Estimates, from a fitted model

# ML-estimated heat conductivity [W/(cm K)]
Im-3 Ge3Pt, 0.11
(NH4)2NaInCl6, 0.009
GdSbIr, 0.060
Tb3In5O12, 0.061
Na3NbS3.2Se0.8, 0.009
Ba(TbSe2)2, 0.013
Pr5Sm3O12, 0.022
K2CsI3, 0.012